A fitted model's guesses for known or invented materials (not first-principles results):

ML-r2SCAN gives orthorhombic As$_3$Rh$_3$Zr$_2$ [#62] an ω$_p$ of 2.10 eV.

ML-r2SCAN predicts that tetragonal DyGa$_5$NbPd$_3$Sn [#123] has an ω$_p$ of 4.29 eV.

ML-r2SCAN predicts that triclinic Al$_7$Ga$_{16}$Ni$_{24}$W [#2] has an ω$_p$ of 3.43 eV.

an ML model of the bands' velocities (r²SCAN, with PBEsol's spin-orbit correction) gives tetragonal Ba$_3$GeLa$_2$Pd$_4$Si$_{22}$ [#107] a r2SCAN plasma frequency of 3.40 eV.